Estimates from a network trained on simulations:

ML-r²SCAN+rVV10 with HSE06 band edges run on film of MgI2(0001) (P-3m1) on AlN(10-10) (P6_3mc) finished: valence offset (film less substrate) = -0.29 eV
ML-DFT (r2SCAN) run on Ce2V2Zn2Cu15Pd12 (space group I4/mmm) finished: predicted band gap = 0.00 eV
ML-DFT (r2SCAN) run on Sr3Pt3Zn8 (space group #71) finished: predicted band gap = 0.00 eV
ML-r²SCAN+rVV10 run on film of Na2O(111) (Fm-3m) on HoN(100) (Fm-3m) (remark: this method failed a lab check) finished: work of separation = 0.62 J/m²
ML-r²SCAN+rVV10 run on film of Sc2O2S(0001) (P6_3/mmc) on KO(010) (Cmce) (remark: this method failed a lab check) finished: work of separation = 0.46 J/m²
ML-DFT (r2SCAN) run on ordered Rb0.5K0.5ClO4 (space group #166) finished: electronic permittivity = 2.15
ML-DFT (r2SCAN) run on YNi11Si (space group #12), neutral Si vacancy, Si-rich finished: formation energy = 3.25 eV
ML-DFT (r2SCAN) run on NaYAgScO4 (space group P21/m) finished: mean electron effective mass = 0.95 m_e